Quick answer: Sc2Cu5Pt5 has a room-temperature ML-estimated Young's modulus of 153 gigapascals.